Estimates, from a fitted model

Columns: ML-estimated shear modulus μ [GPa]; ML-estimated melting point [K]; ML-estimated bulk modulus B [GPa]; ML-estimated tensile modulus [GPa]; ML-estimated thermal conductivity k [W/(m K)]
Mg3Sb0.597P0.8955Bi0.4975Te0.01 (P-3m1) is 20 1300 49.3 51 1.4
Al$_{0.8}$Co$_{5.8144}$Fe$_{0.5056}$W$_{0.88}$ is 110 1600 217 276 18
Nb$_2$CaF$_{12}$ is 17 590 23.2 41.5 1.4
Os$_5$Ge$_3$ is 90 1800 258 245 7.3
K$_3$CrV$_2$O$_8$ (C2/c) is 25 1400 47.6 62 2.0
VCsSO$_6$ is 17 880 28.7 43.2 1.6
P$_{0.4}$Ga$_{0.6}$ is 44 1100 69 111 7.4
Zn$_3$Rb$_9$Sb$_5$ is 6.4 890 14.5 16.6 0.9